# Neural-network predictions for materials that may not exist (not calculations)

ML-r²SCAN+rVV10 shifted to the HSE06 gap run on rhombohedral Cs4YbI6 (R-3c) finished: constringence = 30.4
ML-r²SCAN+rVV10 shifted to the HSE06 gap run on triclinic Li2SnNpCl8 (P-1) finished: constringence = 14.1
ML-r²SCAN+rVV10 shifted to the HSE06 gap run on orthorhombic Rb4AuI3 (Cmmm) finished: constringence = 15.8
ML-r²SCAN shifted to the HSE06 gap run on hexagonal NaYO2 (P6_3/mmc) finished: constringence = 42.7
ML-r²SCAN+rVV10 shifted to the HSE06 gap run on orthorhombic RbAlBr4 (Pnma) finished: constringence = 38.6
ML-r²SCAN shifted to the HSE06 gap run on rhombohedral Sc2(CN2)3 (R32) finished: constringence = 18.1
ML-r²SCAN shifted to the HSE06 gap run on SnTeO4 (Pnc2) finished: constringence = 17.7
ML-r²SCAN+rVV10 shifted to the HSE06 gap run on monoclinic C4I5N3 (P2_1) finished: constringence = 12.9
ML-r²SCAN+U shifted to the HSE06 gap run on monoclinic Li2Ni3(PO4)2(OH)2 (C2/m) finished: constringence = 58.9
ML-r²SCAN shifted to the HSE06 gap run on K2Ac2Zr3O10 (I4/mmm) finished: constringence = 42.9
ML-r²SCAN shifted to the HSE06 gap run on tetragonal Ba4RaSn5O15 (P4/mmm) finished: constringence = 23.8
ML-r²SCAN shifted to the HSE06 gap run on trigonal NaAcCr2O8 (P-3m1) finished: constringence = 17.7
ML-r²SCAN shifted to the HSE06 gap run on monoclinic BiB15Se16 (Cm) finished: constringence = 9.9
ML-r²SCAN+U shifted to the HSE06 gap run on CaMgVF6 (P-1) finished: constringence = 87
ML-r²SCAN shifted to the HSE06 gap run on Sr2Li12Hf3O14 (Cmcm) finished: constringence = 48.4
ML-r²SCAN shifted to the HSE06 gap run on Lu2RuO5 (P21/c) finished: constringence = 8.8
ML-r²SCAN+rVV10 shifted to the HSE06 gap run on monoclinic Cs2La2ZrSe6 (C2/m) finished: constringence = 7.5
ML-r²SCAN shifted to the HSE06 gap run on hexagonal AgSrPO4 (P6_1) finished: constringence = 53.0
ML-r²SCAN+U shifted to the HSE06 gap run on Y3CrO6 (R-3) finished: constringence = 42.3
ML-r²SCAN+rVV10 shifted to the HSE06 gap run on cubic Ca3AsCl3 (Pm-3m) finished: constringence = 10.1
ML-r²SCAN+rVV10 shifted to the HSE06 gap run on FrTlIn2Br8 (I-4) finished: constringence = 21.1
ML-r²SCAN shifted to the HSE06 gap run on monoclinic SrCaUO5 (C2/c) finished: constringence = 31.4
ML-r²SCAN shifted to the HSE06 gap run on triclinic LaYErScAg4O8 (P-1) finished: constringence = 19.4
ML-r²SCAN+rVV10 shifted to the HSE06 gap run on C13H10ClNb3O (P-1) finished: constringence = 10.0
ML-r²SCAN shifted to the HSE06 gap run on MgGa2As2O7 (R32) finished: constringence = 35.0
ML-r²SCAN shifted to the HSE06 gap run on monoclinic BaMgB2O5 (C2) finished: constringence = 66
ML-r²SCAN+U shifted to the HSE06 gap run on monoclinic CaMnC2O7 (P2_1/c) finished: constringence = 50.5
ML-r²SCAN+rVV10 shifted to the HSE06 gap run on SnCF8 (P31m) finished: constringence = 83
ML-r²SCAN+U shifted to the HSE06 gap run on CrHfO3(OH) (Pmc21) finished: constringence = 34.7
ML-r²SCAN+rVV10 shifted to the HSE06 gap run on orthorhombic Ge(H2Se)(SeH)2 (Pmc2_1) finished: constringence = 9.4
ML-r²SCAN+rVV10 shifted to the HSE06 gap run on monoclinic Ge2OF4 (Cc) finished: constringence = 35.6
ML-r²SCAN+U shifted to the HSE06 gap run on tetragonal Ba2MnSi2O7 (P-42_1m) finished: constringence = 57.1